Machine-learning estimates, not calculations

{"formula": "face-centered cubic Ac(110) grown on orthorhombic PtGe(101)", "xc": "surrogate r2SCAN+rVV10", "work of separation W_sep [J/m2]": 2.7}
{"formula": "cubic NiMnSb(110) grown on orthorhombic LaOS(110)", "xc": "surrogate r2SCAN+rVV10", "remark": "this method failed a lab check: work of separation", "work of separation W_sep [J/m2]": 1.3}
{"formula": "I-4 Zr3Te(100) on Pm-3m SrTiO3(110)", "xc": "surrogate r2SCAN+rVV10", "remark": "this method failed a lab check: work of separation", "work of separation W_sep [J/m2]": 2.2}
{"formula": "R-3m LiRhO2(0001) on P-3m1 Ba5Ta4O15(0001)", "xc": "surrogate r2SCAN+rVV10", "work of separation W_sep [J/m2]": 2.1}
{"formula": "P63/mcm Zr5Si3(10-10) on Fm-3m Pt(100)", "xc": "surrogate r2SCAN+rVV10", "work of separation W_sep [J/m2]": 5.8}
{"formula": "I4/mmm SrGa4(101) on P63/mmc MoS2(0001)", "xc": "surrogate r2SCAN+rVV10", "remark": "this method failed a lab check: work of separation", "work of separation W_sep [J/m2]": 0.9}
{"formula": "Pnma Ir2Si(001) on Im-3m V(100)", "xc": "surrogate r2SCAN+rVV10", "work of separation W_sep [J/m2]": 5.6}
{"formula": "B2 TbZn(100) grown on TaN(10-11) [P-62m]", "xc": "surrogate r2SCAN+rVV10", "work of separation W_sep [J/m2]": 3.3}
{"formula": "Pm-3m HoTl(110) on P21/c La2SiO5(100)", "xc": "surrogate r2SCAN+rVV10", "remark": "this method failed a lab check: work of separation", "work of separation W_sep [J/m2]": 1.3}
{"formula": "trigonal Sc2C(0001) grown on tetragonal V3B2(201)", "xc": "surrogate r2SCAN+rVV10", "work of separation W_sep [J/m2]": 3.4}
{"formula": "bct In(001) grown on kesterite-type Cu2ZnGeTe4(100)", "xc": "surrogate r2SCAN+rVV10", "remark": "this method failed a lab check: work of separation", "work of separation W_sep [J/m2]": 0.9}
{"formula": "Ag(001)/Ti-terminated TiB2(0001) (aluminium diboride structure) interface", "xc": "surrogate r2SCAN+rVV10", "remark": "this method has passed no lab check, and failed one on pairs that react", "work of separation W_sep [J/m2]": 3.3}
{"formula": "cubic Nb3Pt(110) grown on orthorhombic Sr2SnS4(100)", "xc": "surrogate r2SCAN+rVV10", "remark": "this method failed a lab check: work of separation", "work of separation W_sep [J/m2]": 2.7}
{"formula": "I4/m Ti5Se4(100) on R-3c AlF3(10-14)", "xc": "surrogate r2SCAN+rVV10", "remark": "this method failed a lab check: work of separation", "work of separation W_sep [J/m2]": 1}
{"formula": "I4/mmm Pt2Si(101) on Fm-3m CaS(100)", "xc": "surrogate r2SCAN+rVV10", "remark": "this method failed a lab check: work of separation", "work of separation W_sep [J/m2]": 1}
{"formula": "cubic AuZn(100) grown on cubic YNiBi(100)", "xc": "surrogate r2SCAN+rVV10", "remark": "this method failed a lab check: work of separation", "work of separation W_sep [J/m2]": 2.2}
{"formula": "tetragonal TaMoN(001) grown on tetragonal Zr3GeO8(001)", "xc": "surrogate r2SCAN+rVV10", "remark": "this method failed a lab check: work of separation", "work of separation W_sep [J/m2]": 2.1}
{"formula": "Fm-3m NdTe(100) on P4/mmm CoPt(101)", "xc": "surrogate r2SCAN+rVV10", "work of separation W_sep [J/m2]": 2.3}
{"formula": "orthorhombic ZrGe2(001) grown on orthorhombic Sc2S3(001)", "xc": "surrogate r2SCAN+rVV10", "remark": "this method failed a lab check: work of separation", "work of separation W_sep [J/m2]": 0.9}
{"formula": "cubic NiMnSb(100) grown on cubic YMg(110)", "xc": "surrogate r2SCAN+rVV10", "work of separation W_sep [J/m2]": 2.8}
{"formula": "face-centered cubic Pd(111) grown on orthorhombic InGaN2(010) [wurtzite (10-10)]", "xc": "surrogate r2SCAN+rVV10", "remark": "this method failed a lab check: work of separation", "work of separation W_sep [J/m2]": 2.7}
{"formula": "tetragonal Ga2AsP(100) [zincblende (110)] grown on rhombohedral KLaO2(10-14)", "xc": "surrogate r2SCAN+rVV10", "work of separation W_sep [J/m2]": 0.7}
{"formula": "orthorhombic CaTi2O4(001) grown on orthorhombic ZrGe2(001)", "xc": "surrogate r2SCAN+rVV10", "work of separation W_sep [J/m2]": 1.3}
{"formula": "hexagonal Hf(10-10) grown on cubic TmAu(100)", "xc": "surrogate r2SCAN+rVV10", "work of separation W_sep [J/m2]": 3.3}
{"formula": "I-42d MgSiAs2(110) on P63mc BeO(10-10)", "xc": "surrogate r2SCAN+rVV10", "work of separation W_sep [J/m2]": 1}
{"formula": "cubic CaS(100) grown on monoclinic ZrSe3(001)", "xc": "surrogate r2SCAN+rVV10", "work of separation W_sep [J/m2]": 0.3}
{"formula": "Pnma Ir2Si(001) on P4mm BaTiO3(100)", "xc": "surrogate r2SCAN+rVV10", "remark": "this method failed a lab check: work of separation", "work of separation W_sep [J/m2]": 1.6}
{"formula": "cubic V3Sn(100) grown on hexagonal TaB2(10-12)", "xc": "surrogate r2SCAN+rVV10", "work of separation W_sep [J/m2]": 4.1}
{"formula": "antifluorite Rh2P(100) grown on orthorhombic BaZnF4(110)", "xc": "surrogate r2SCAN+rVV10", "remark": "this method failed a lab check: work of separation", "work of separation W_sep [J/m2]": 0.9}
{"formula": "Al(001) on BeO(11−20) (wurtzite structure)", "xc": "surrogate r2SCAN+rVV10", "remark": "this method failed a lab check: a work of adhesion's change between two substrates", "work of separation W_sep [J/m2]": 0.4}
{"formula": "hexagonal La(0001) grown on rhombohedral Bi2Te2Se(0001)", "xc": "surrogate r2SCAN+rVV10", "remark": "this method failed a lab check: work of separation", "work of separation W_sep [J/m2]": 1.8}
{"formula": "C49 ZrSi2(021) grown on hexagonal NdGa2(0001)", "xc": "surrogate r2SCAN+rVV10", "work of separation W_sep [J/m2]": 2.6}